Task: estimate the ML-r²SCAN result for CsK₂SbBr₆ [P2₁/c].
Answer: bandgap (r2SCAN, SOC not included) 3.37 eV

Q: What does ML-r²SCAN give for OsSi₁₅B₈P₈ [C2]?
A: The bandgap (r2SCAN, SOC not included) is 0.54 eV.

Task: estimate the ML-r²SCAN result for Sb3CF5 [P4/m].
Answer: bandgap (r2SCAN, SOC not included) 2.91 eV

Q: What does ML-r²SCAN give for Ba₃SrGe₂O₆ [P3̄m1]?
A: The bandgap (r2SCAN, SOC not included) is 2.58 eV.

Q: What does ML-r²SCAN give for Li₄PbPtO₆ [C2]?
A: The bandgap (r2SCAN, SOC not included) is 2.17 eV.

Q: What does ML-r²SCAN give for RbZrTiN₃ [Cmcm]?
A: The bandgap (r2SCAN, SOC not included) is 1.27 eV.

Task: estimate the ML-r²SCAN result for (C₁₀H₁₀N₂Br)(AsF₆) [C2/m].
Answer: bandgap (r2SCAN, SOC not included) 3.40 eV

Q: What does ML-r²SCAN give for Cu₂ScGaS₄ [I4̄]?
A: The bandgap (r2SCAN, SOC not included) is 1.63 eV.